Machine-learning estimates, not calculations

ML-r2SCAN+rVV10 run on Pm-3m FeCo(110) on Pm-3m SrTiO3(100) (remark: this method failed a lab check: work of separation) finished: interfacial work of separation = 1.8 J/m^2
ML-r2SCAN+rVV10 run on Pm-3m RuAl(111) on R-3c Ga2O3(0001) (remark: this method failed a lab check: work of separation) finished: interfacial work of separation = 2.4 J/m^2
ML-r2SCAN+rVV10 run on tetragonal Mo2B(001) on hexagonal Tm(10-10) finished: interfacial work of separation = 3.8 J/m^2
ML-r2SCAN+rVV10 run on hexagonal Ti(0001) on orthorhombic YF3(010) (remark: this method failed a lab check: work of separation) finished: interfacial work of separation = 1 J/m^2
ML-r2SCAN+rVV10 run on RuAl(110) on Ti5Si3(10−10) (Mn5Si3 structure) (remark: this method has passed no lab check, and failed one on pairs that react) finished: interfacial work of separation = 4.9 J/m^2